Machine-learning estimates, not calculations

With ML-estimated r2SCAN+rVV10, we obtain for trigonal Ti$_{6}$O(0001) grown on hexagonal LaCu$_{2}$(10-11) a work of separation of 2.95 J/m².
With ML-estimated r2SCAN+rVV10, we obtain for I4/mcm CuAl2(110) on Pm-3m CuAu3(100) a work of separation of 2.98 J/m².
With ML-estimated r2SCAN+rVV10, we obtain for orthorhombic PdGe(101) grown on hexagonal TaB$_{2}$(10-11) a work of separation of 2.14 J/m².
Calculations on orthorhombic V$_{2}$B$_{3}$(010) grown on monoclinic As$_{2}$Se$_{3}$(010) with ML-estimated r2SCAN+rVV10 (remark: this method failed a lab check: work of separation) yield a work of separation of 2.52 J/m².
With ML-estimated r2SCAN+rVV10, we obtain for cubic CoGa(110) grown on hexagonal ScB$_{2}$(10-11) a work of separation of 3 J/m².
Calculations on hexagonal AlN(10-10) grown on α-Cr$_{2}$O$_{3}$(10-11) with ML-estimated r2SCAN+rVV10 yield a work of separation of 2.9 J/m².
With ML-estimated r2SCAN+rVV10, we obtain for monoclinic Pt$_{5}$Se$_{4}$(001) grown on MAX-phase V$_{2}$GaC(0001) a work of separation of 3.38 J/m².
Calculations on body-centered tetragonal In (110) grown on tetragonal K2PtCl4 (001) with ML-estimated r2SCAN+rVV10 (remark: this method failed a lab check: work of separation) yield a work of separation of 0.22 J/m².
Calculations on Fm-3m Al(100) on Pm-3m Rb3AuO(100) with ML-estimated r2SCAN+rVV10 (remark: this method failed a lab check: work of separation) yield a work of separation of 0.94 J/m².
With ML-estimated r2SCAN+rVV10, we obtain for a film of Ca(111) on VB(101) (remark: this method has passed no lab check, and failed one on pairs that react) a work of separation of 2.39 J/m².
Calculations on AlB2-type YbSi$_{2}$(11-21) grown on tetragonal YSi$_{2}$(001) with ML-estimated r2SCAN+rVV10 yield a work of separation of 1.8 J/m².
With ML-estimated r2SCAN+rVV10, we obtain for CsCl-type TlCl(110) grown on tetragonal Ag$_{2}$BaGeS$_{4}$(110) a work of separation of 0.59 J/m².
With ML-estimated r2SCAN+rVV10, we obtain for Cmcm FeAl6(001) on Im-3m Ta(100) a work of separation of 4.21 J/m².
With ML-estimated r2SCAN+rVV10, we obtain for CsCl-type TbZn(100) grown on trigonal CaCd$_{2}$P$_{2}$(0001) (remark: this method failed a lab check: work of separation) a work of separation of 1.89 J/m².
With ML-estimated r2SCAN+rVV10, we obtain for a film of Ag(001) on HfSi$_{2}$(101) (remark: this method has passed no lab check, and failed one on pairs that react) a work of separation of 1.97 J/m².
Calculations on hexagonal Pt$_{2}$Si$_{3}$(10-10) grown on monoclinic HfO$_{2}$(111) with ML-estimated r2SCAN+rVV10 (remark: this method failed a lab check: work of separation) yield a work of separation of 1.13 J/m².
Calculations on orthorhombic SrNbO$_{3}$(100) grown on rhombohedral LaCuO$_{3}$(01-12) with ML-estimated r2SCAN+rVV10 yield a work of separation of 5.55 J/m².
With ML-estimated r2SCAN+rVV10, we obtain for P6/mmm YCo5(0001) on F-43m InP(100) (remark: this method failed a lab check: work of separation) a work of separation of 2.65 J/m².
With ML-estimated r2SCAN+rVV10, we obtain for rhombohedral MgPdF$_{6}$(01-12) grown on hexagonal GaN(10-10) a work of separation of 1.22 J/m².
With ML-estimated r2SCAN+rVV10, we obtain for fcc Cu(111) grown on zircon-type NbBO$_{4}$(110) (remark: this method failed a lab check: work of separation) a work of separation of 0.95 J/m².
With ML-estimated r2SCAN+rVV10, we obtain for hexagonal LaCu$_{2}$(10-11) grown on cubic NaCl(110) (remark: this method failed a lab check: work of separation) a work of separation of 0.61 J/m².
Calculations on bcc Cs(110) grown on cubic HfN(100) with ML-estimated r2SCAN+rVV10 yield a work of separation of 0.36 J/m².
Calculations on rock-salt InTe(100) grown on bcc Li(110) with ML-estimated r2SCAN+rVV10 yield a work of separation of 1.41 J/m².
Calculations on Fm-3m BaTe(100) on Ia-3 Sc2O3(100) with ML-estimated r2SCAN+rVV10 yield a work of separation of 1 J/m².